According to ML-r²SCAN, the Ag3Mo3O13Ta (10-11) surface in R-3m, rhombohedral has an ionization potential (IP) of 6.73 eV.
According to ML-r²SCAN, the (001) surface of RbAgI2 in Cmcm has an ionization potential (IP) of 5.59 eV.
According to ML-r²SCAN+rVV10, the Sn2MnSrO6 (021) surface in Cmmm, orthorhombic has an ionization potential (IP) of 4.02 eV.
According to ML-r²SCAN, the Tl2Bi2O9P2 (010) surface in P21/c, monoclinic has an ionization potential (IP) of 5.92 eV.
At the ML-r²SCAN level, the (010) surface of SrNbO2N in Ima2 shows an ionization potential (IP) of 5.16 eV.
According to ML-r²SCAN, the (100) surface of CsCAs in Imm2 has an ionization potential (IP) of 4.08 eV.
According to ML-r²SCAN+rVV10, the Hg3Rb2Se4 (100) surface in Ibam, orthorhombic has an ionization potential (IP) of 5.13 eV.
According to ML-r²SCAN+rVV10, the Sn3Sr2BaTe6 (100) surface in C2, monoclinic has an ionization potential (IP) of 4.59 eV.
At the ML-r²SCAN level, the (001) surface of TiCr6Co3Ni3O27 in P1 shows an ionization potential (IP) of 7.37 eV.
According to ML-r²SCAN+rVV10, the (11-1) surface of Rb2AsTe3 in P21/c has an ionization potential (IP) of 4.16 eV.
According to ML-r²SCAN, the NaKTe (001) surface in P4/nmm, tetragonal has an ionization potential (IP) of 3.60 eV.
At the ML-r²SCAN level, the Ti16Li8Se3S21Cl24 (010) surface in P-1, triclinic shows an ionization potential (IP) of 6.27 eV.
According to ML-r²SCAN, the Tm2SrGe4O12 (110) surface in P4/nbm, tetragonal (remark: 4f levels left out) has an ionization potential (IP) of 6.00 eV.
At the ML-r²SCAN+rVV10 level, the (110) surface of Cs4Cd2GeSiTe8 in Imm2 shows an ionization potential (IP) of 3.66 eV.
At the ML-r²SCAN+D4 level, the As4O3S6 (001) surface in P21/m, monoclinic shows an ionization potential (IP) of 6.34 eV.
At the ML-r²SCAN+U level, the VZnCuO4 (011) surface in C2221, orthorhombic shows an ionization potential (IP) of 6.01 eV.
At the ML-r²SCAN level, the (0001) surface of SrPuI2Cl4 in R32 shows an ionization potential (IP) of 7.16 eV.
According to ML-r²SCAN+rVV10, the (010) surface of Cd5InSe2P3 in Cc has an ionization potential (IP) of 5.59 eV.
According to ML-r²SCAN, the NbZr2YO8 (21-1) surface in P2/c, monoclinic has an ionization potential (IP) of 6.99 eV.
At the ML-r²SCAN+rVV10 level, the (001) surface of Cs3AsS4 in Pnma shows an ionization potential (IP) of 4.32 eV.
According to ML-r²SCAN, the Ca2TeS3 (210) surface in Pnma, orthorhombic has an ionization potential (IP) of 4.65 eV.
At the ML-r²SCAN+rVV10 level, the InAuTe2 (001) surface in I-42m, tetragonal shows an ionization potential (IP) of 5.69 eV.
At the ML-r²SCAN level, the zirconium dinitrate oxide (10-12) surface in P-31c, trigonal shows an ionization potential (IP) of 8.11 eV.
At the ML-r²SCAN level, the SrTiAs2O8 (101) surface in C2/m, monoclinic shows an ionization potential (IP) of 7.56 eV.